* ScSn (I41/amd), neutral Sc vacancy, Sc-rich: ML-r2SCAN meta-GGA formation energy 2.1 eV
* amorphous Al62Si25La13 oxide: ML-r2SCAN meta-GGA (remark: a learned potential made the glass) static dielectric constant 9
* magnesium chromium vanadium oxide Mg32CrV7O40 (P2/m, #10), neutral Mg vacancy defect, Mg-rich limit: ML-r2SCAN meta-GGA formation energy 1.5 eV
* barium nickel platinum oxide Ba3Ni2PtO9 (P63/mmc, #194): ML-r2SCAN meta-GGA formation energy -1.9 eV per atom
* copper platinum oxide Cu2PtO3 (Cccm, #66): ML-r2SCAN meta-GGA bulk modulus 174 GPa
* strontium cadmium fluoride SrCdF4 (P21/c, #14): ML-r2SCAN meta-GGA static dielectric constant 9
* strontium niobium oxide Sr2Nb5O9 (P4/mmm, #123): ML-r2SCAN meta-GGA mean linear thermal expansion at 300 K 7 ppm/K
* R-3c Ba3W2O9(01-12) on P4/nmm NdSF(001): ML-r²SCAN+rVV10 (remark: this method failed a lab check) work of separation 0.7 J/m²
* PuCs2O2Cl4 (P-1, #2): ML-r²SCAN+rVV10 hole mass 9 m_e
* melt-quenched amorphous Ta2O5-ZrO2-Al2O3 (molar ratio 26.9:50.7:22.4): ML-r2SCAN meta-GGA (remark: a learned potential made the glass) static dielectric constant 17
* SnSr2TeSe5(010) surface (Cmc21, #36): ML-r²SCAN+rVV10 surface energy 0.4 J/m²
* Ti4In3 (I4/mmm): ML-r2SCAN meta-GGA predicted band gap 0.0 eV
* Ba-Zn compound BaZn3 (Cmcm, #63), (010) face: an ML model of the study of adsorption in HSE06+D4 (starting from r²SCAN's structures) adsorption energy of H by HSE06+D4 -0.3 eV
* NaCu2KSe2F3 (P-4), (100) surface: ML-r2SCAN meta-GGA surface energy 0.3 J/m²
* BaGeF6 (01-12) on a CuGaSe2 (110) substrate: ML-r²SCAN+rVV10 with HSE06 band edges valence offset (film less substrate) -5.6 eV
* BiTi8RbTeSe8 (C2/m, #12): ML-DFT (PBEsol) resistivity at 300 K 153 μΩ cm